Rough figures, taken from calculations and perturbed at random

wurtzite AlN (P63mc), B on Al's site next to Ca on Al's site / approximate HSE / binding energy (positive if they attract) (B_Al(0) + Ca_Al(0) → B_Al–Ca_Al(0)) 0.8 eV
tetragonal zirconium orthosilicate (ZrSiO4) (I4_1/amd), zirconium–oxygen divacancy (VZr–VO) / approximate HSE (remark: the host may rearrange around v_O–v_Zr(+2); v_O–v_Zr(+2) may not be converged; the host may rearrange around v_Zr(0)) / binding energy (positive if they attract) (v_O(+2) + v_Zr(0) → v_O–v_Zr(+2)) 1.77 eV
β-Ga2O3 (C2/m), Hf on Ga's site next to In on Ga's site / approximate HSE / binding energy (positive if they attract) (between neutral defects) 0.6 eV
α-quartz SiO2 (P3221), Mg on Si's site next to interstitial Cu / approximate HSE (remark: Mg_Si–Cu_i(0) can rearrange into a lower defect; Mg_Si–Cu_i can rearrange into a lower defect; the host may rearrange around Mg_Si(0)) / binding energy (positive if they attract) (between neutral defects) 8.12 eV
zinc-blende GaAs (F-43m), Mg on Ga's site next to a vacancy of Ga / approximate HSE (remark: Mg_Ga–v_Ga(0) can rearrange into a lower defect; the host may rearrange around Mg_Ga–v_Ga(0); Mg_Ga–v_Ga can rearrange into a lower defect; v_Ga can rearrange into a lower defect) / binding energy (positive if they attract) (between neutral defects) 0.72 eV
HfZrO4 (Pc), La on Zr's site next to Si on Hf's site, an ordered alloy / approximate HSE (remark: the host may rearrange around La_Zr–Si_Hf(+1)) / binding energy (positive if they attract) (La_Zr(0) + Si_Hf(+1) → La_Zr–Si_Hf(+1)) 1.1 eV
B4 zinc(II) oxide, Li–Na complex (Li_i–Na_Zn) / approximate HSE (remark: a level of Na_Zn may be missing) / binding energy (positive if they attract) (between neutral defects) 2.9 eV
InGaZnO4 (P2/m), Sn on Ga's site next to a vacancy of Zn, an ordered alloy / approximate HSE / binding energy (positive if they attract) (Sn_Ga(+1) + v_Zn(-2) → Sn_Ga–v_Zn(-1)) 1.06 eV